# Estimates from a network trained on simulations for known or invented materials

Calculations on Au₃Ga deposited on amorphous Al₂O₃, with 2 O/nm² at the interface with ML-r²SCAN (remark: a learned potential made the glass) yield a W_sep (unrelaxed) of 1.93 J/m^2.